The ML-estimated total thermal conductivity of Eu1.98Ru0.02O3 is of order 2.45 W/(m K).
The ML-estimated band gap of C0.96B0.04 is of order 3.07 eV.
The ML-estimated polycrystalline shear modulus of SnV is of order 66 GPa.
The ML-estimated a-axis length of MgBSi3 (space group Pm-3m) is of order 4.485 Å.